* F-43m YPtSb(110) on P3221 SiO2(10-10): ML-r2SCAN+rVV10 interface dipole (ID) -2.3 eV
* V3Nb2O12 [Cmc21]: ML-r²SCAN Fermi-level density of states 0.15 per eV per atom
* Na₅La₆GaO₁₄ [P2₁/c, #14]: ML-r²SCAN vibrational free energy F_vib at T = 200 K 32 meV/atom
* Zn2NiSeO6 [R3]: ML-r2SCAN+U magnon bandwidth W 7 meV
* Pt5Ga2Si [I4/mmm]: ML-r²SCAN maximum plasma frequency 4.2 eV
* Hf₅Ni₆Hg₂F₄₅ [Ibam, #72]: ML-r²SCAN net magnetization 0.04 T
* Ag₃Rh₂Sn [Cmcm, #63]: ML-r²SCAN ε2 at 0.5 eV excluding the intraband (Drude) term 63
* Ta₃BN₄ [Pm-3m, #221]: ML-r²SCAN LSPR quality factor −ε′/ε″ (λ = 633 nm) 3.4
* CrRh₄ [R-3m, #166]: ML-r²SCAN formation energy E_f calculated with spin–orbit coupling (SOC) -0.1 eV per atom
* Ga₂HgTeAs₂Pd [I-42d, #122]: ML-r2SCAN+rVV10 C12 48 GPa
* B₁₃H₈Cl₄O₂ [P-1, #2]: ML-r2SCAN + spin-orbit coupling SOC-induced spin-splitting parameter α (conduction band) 0.000 eV Å
* In₆SnBi₂ [Amm2, #38]: ML-r2SCAN+rVV10 density of states at the Fermi level with spin-orbit coupling 0.43 per eV per atom
* P6₃/mmc Nd(0001)/P6₃mc GaN(10-10) interface: ML-r2SCAN+rVV10 interface dipole (ID) -0.9 eV
* Sr₂Nb₂CrAsP₅ [P-3c1, #165]: ML-r²SCAN CIELAB lightness L* 70
* Mg₄NiIn [P2₁/m, #11]: ML-r²SCAN spin polarization of the density of states at the Fermi level 0 %
* technetium(IV) oxide [P4₃32, #212]: ML-r²SCAN estimated direct band gap 0.6 eV
* C₈H₄O₄Sn [C2, #5]: ML-r2SCAN+rVV10 and r2SCAN electron polaron effective mass 7 m_e
* CaMg2Sb2 [P-3m1]: ML-r2SCAN+rVV10 vibrational free energy F_vib at T = 298 K -27 meV/atom
* SrMnTe₂Ge [Imm2, #44]: ML-r²SCAN real part of the relative permittivity at 633 nm 9
* TiMnSi [P-62m, #189]: ML-r²SCAN ε2 at 1.25 eV excluding the intraband (Drude) term 30
* interface between YGe and InGaAs₂(110): ML-r2SCAN with HSE06 band edges (remark: this method failed a lab check) barrier height ΦBp 0.7 eV
* Ho2CdS4 [Pnma], at 300 K: ML-r²SCAN median speed of heat-carrying phonons 1.9 km s⁻¹
* KSc₃Ga₂Ni₂ [P4/mmm, #123]: ML-r²SCAN reflectivity at 633 nm 49 %
* barium diselenide [I4/mcm, #140]: ML-r2SCAN+rVV10 and r2SCAN vibrational frequency with the highest IR intensity 124 1/cm